Estimates from a network trained on simulations for real and hypothetical materials

* Er2SnTe5 (space group Pnma, no. 62): ML-r²SCAN (remark: 4f levels left out) predicted volume deformation potential of the minimum direct band gap 0.6 eV
* MoV$_{2}$Se$_{4}$O$_{2}$ (space group R-3, No. 148): ML-r2SCAN+rVV10 predicted volume deformation potential of the minimum direct band gap 0.5 eV
* LaGdO3 (space group P21/c): ML-r2SCAN+U predicted volume deformation potential of the minimum direct band gap -1.0 eV
* AgBGeS$_{4}$ (space group I-4, No. 82): ML-r²SCAN predicted volume deformation potential of the minimum direct band gap -0.4 eV
* In$_{8}$YLa$_{7}$Se$_{24}$ (space group P-1, No. 2): ML-r2SCAN+rVV10 predicted volume deformation potential of the minimum direct band gap -1.0 eV
* Li$_{6}$Sb$_{12}$WSe$_{6}$O$_{54}$ (space group C2, No. 5): ML-r²SCAN predicted volume deformation potential of the minimum direct band gap -5.8 eV
* Ni$_{2}$HfF$_{8}$ (space group C2/m, No. 12): ML-r2SCAN+rVV10 predicted volume deformation potential of the minimum direct band gap -0.3 eV
* Rb$_{2}$MoI$_{6}$O$_{18}$ (space group R-3, No. 148): ML-r²SCAN predicted volume deformation potential of the minimum direct band gap 0.5 eV
* C$_{7}$H$_{7}$ClNiN$_{2}$O$_{4}$ (space group C2/c, No. 15): ML-r2SCAN+rVV10 predicted volume deformation potential of the minimum direct band gap 1.5 eV
* KEuF3 (space group P63/mmc): ML-r2SCAN+U predicted volume deformation potential of the minimum direct band gap -1.2 eV
* Cr$_{3}$K$_{2}$Br$_{2}$F$_{6}$ (space group P2$_{1}$/c, No. 14): ML-r2SCAN+U predicted volume deformation potential of the minimum direct band gap 0.3 eV
* Cd2BiAlO6 (space group I4/m): ML-r²SCAN predicted volume deformation potential of the minimum direct band gap -6.1 eV